# Output of a DFT surrogate (not first-principles results)

RbNa2Bi (Fm-3m), (111) surface, from the bulk band edges by ML-HSE06 → ionization energy 2.24 eV
calcium pyroniobate (Ca<sub>2</sub>Nb<sub>2</sub>O<sub>7</sub>) (P-1), (001) facet, from the bulk band edges by ML-HSE06 → ionization energy 8.11 eV